crystal	space group	theory	modulus of rigidity [GPa]
Ti5Nb8ZnNi2Sb4Pd	I-42m, tetragonal	ML-r2SCAN	68
Ni9ZnGa8	P-31m, trigonal	ML-r2SCAN	52